Estimates, from a fitted model

# ML-estimated highest optical mode frequency [cm⁻¹]
Sr3CaNb2O9 | 830
Cs<sub>5</sub>I<sub>2</sub>N | 270
SbSnI | 160
ZnNa<sub>4</sub>P<sub>2</sub> | 390
Ge<sub>3</sub>K<sub>6</sub>O<sub>9</sub> | 790
Fe<sub>4</sub>V<sub>3</sub>LuS<sub>3</sub>O<sub>24</sub> | 1200
Ca2CdO6W | 810
ZnFe<sub>2</sub>Te<sub>4</sub> | 230
Cr<sub>2</sub>S | 370
TlNb<sub>3</sub>C | 630
InSeCl<sub>7</sub> | 390
CoC6 | 1500
Li3SbMo3P6 | 490
LiPC<sub>3</sub>F<sub>9</sub> | 1500
CrS<sub>3</sub> (chromium trisulfide) | 510
Hg<sub>0.47</sub>Cd<sub>0.53</sub>Se | 190
BaLiN | 620
TmLi<sub>12</sub>P<sub>7</sub>O<sub>25</sub> | 1200
C<sub>2</sub>Er<sub>2</sub>Te | 1200
KNa2ScF6 | 550
Ba<sub>0.12</sub>Sr<sub>0.88</sub>SO<sub>4</sub> (I4<sub>1</sub>/a, tetragonal) | 1200
HgH<sub>2</sub>O<sub>2</sub> | 3100
Ge<sub>2</sub>Li<sub>6</sub>O<sub>7</sub> | 800
LaSr4B3O10 (Cm) | 1300
Cu<sub>2</sub>PO<sub>3</sub> | 1100
ErS0.97O0.03 | 300
CrSe4Te | 270
MoAlMnN<sub>3</sub> | 770
FeHfI<sub>6</sub> | 210
K<sub>0.7</sub>Na<sub>0.3</sub>As (P2<sub>1</sub>2<sub>1</sub>2<sub>1</sub>, orthorhombic) | 260
AgV<sub>2</sub>Sb<sub>2</sub>AsS<sub>10</sub> | 470
CeLi<sub>2</sub>Sb<sub>2</sub> | 310